None of the values below was calculated or measured; each is a machine-learned estimate of what the named method would yield. Some random noise has been added.

For a substitutional Sn dopant next to an interstitial Cr atom in α-germanium, we find the ML-estimated HSE binding energy (positive if they attract) (between neutral defects) to be about 0.28 eV.
The ML-estimated r²SCAN data give the bulk-to-interface transfer energy (dopant energy at the best interface site minus that in the semiconductor) for Ta5Si3 (relaxed from COD 1528331) on Ge(100) with one iron atom in an interstitial position at the interface (remark: an idealized interface) as -3.51 eV.
Turning to ScNiGa2 on Si(100) with the zirconium interstitial at the interface (remark: an idealized interface), the ML-estimated r²SCAN interfacial dopant segregation energy amounts to about -2.3 eV.
In this work, the relaxed separation work (lower of the values for leaving the impurity on the film or on the substrate) for a film of Pb(001) on MnP-structured NiSi(111) with oxygen at 1.22 monolayer coverage at the interface (remark: this method has passed no lab check, and failed one on pairs that react) at the ML-estimated r²SCAN+rVV10 level is 0.7 J m⁻².
Q: What is the ML-estimated HSE capture energy (drop in energy on adding one neutral interstitial to the neutral cluster) for an extra silver atom between lattice sites held at a vacancy with one Te on neighbouring lattice sites in diamond-cubic Ge (Fd-3m)? A: about 3.25 eV.
With exchange and correlation described by ML-estimated HSE, the binding energy (positive if they attract) (between neutral defects) for a defect pair of a Ba-on-Ge substitution and a Be-on-Ge substitution in zincblende Si₀.₅Ge₀.₅ (modeled as an ordered alloy) is about 1.3 eV.
[ML-estimated HSE] The binding energy (energy cost of separating the pair) for neutral pair from neutral constituents for a Li–S defect pair (Li_Ge–S_i) in zinc-blende Si0.5Ge0.5 (F-43m, cubic, chemically ordered alloy) is 3.08 eV.
Estimated dopant segregation energy for the LaGe/Si(111) heterointerface hosting the carbon-on-Si substitution (remark: an idealized interface) (ML-estimated r²SCAN): -0.7 eV.
Entry for Ir(111) in contact with delafossite-structured PtCoO2(01-12) across an interface containing a sheet density of 4.3e14 hydrogen atoms per cm² (remark: this method has passed no lab check, and failed one on pairs that react): ML-estimated r²SCAN+rVV10 relaxed separation work = about 1.89 J m⁻².
Note that the ML-estimated HSE pair binding energy (isolated defects minus complex) for neutral pair from neutral constituents for a substitutional Zr impurity complexed with a substitutional La impurity in Si (silicon) is 2.58 eV.
For the relaxed work of separation (impurity left on the energetically preferred surface) for a film of Sn(100) on Ti-terminated 312 MAX-structured Ti3SiC2(0001) with a sheet density of 3.1e14 oxygen atoms per cm² at the interface (remark: not checked against measurements), the ML-estimated r²SCAN value is 2.0 J m⁻².
When an interface holding a sheet density of 1.4e15 sulfur atoms per cm² between TiN(001) and α-MoB-structured MoB(112) (remark: this method has passed no lab check, and failed one on pairs that react) is treated with ML-estimated r²SCAN+rVV10, the relaxed adhesion energy (work per area to split the interface, minimized over which surface keeps the impurity) is 1.2 J m⁻².
ML-estimated r²SCAN+rVV10 | the Cu(111)/ZrO2-terminated cubic perovskite-structured BaZrO3(001) junction incorporating 11.4 boron atoms per square nanometre (remark: this method failed a lab check: a work of adhesion's change between two substrates) | work of separation (relaxed separated slabs minus the joined interface, per unit area, with the impurity on its preferred side) | 1.72 J m⁻²
The value we adopt for the ML-estimated r²SCAN+rVV10 work of separation (relaxed separated slabs minus the joined interface, per unit area, with the impurity on its preferred side) of the Na(110)-on-N-terminated TaN(11-21) (ε-TaN type) interface carrying an amount of magnesium equivalent to 0.38 ML (remark: this method has passed no lab check, and failed one on pairs that react) is 0.9 J m⁻².
Our ML-estimated HSE estimate of the association energy (energy released on pairing, with all species neutral) for one oxygen atom in place of a host S atom and lanthanum occupying one W site in adjacent positions in the single-layer WS2 lattice is 1.6 eV.
Estimated minimum segregation energy (interface minus semiconductor interior, at the most favourable site) for a substitutional antimony atom at the interface of Ge(100) with an overlayer of a-Al0.8Y0.2O1.5 (remark: an idealized interface; a learned potential made the glass) (ML-estimated r²SCAN): 0.0 eV.
The trap binding energy (last interstitial only, all species neutral, positive if trapped) that ML-estimated HSE assigns to the defect in elemental silicon made by adding cobalt at an interstitial site to a single Al3V defect is about 2.3 eV.
Density functional theory with ML-estimated HSE puts the binding energy (positive if they attract) (between neutral defects) for interstitial Co next to interstitial W in zinc-blende GaAs (F-43m) at about 1.1 eV.
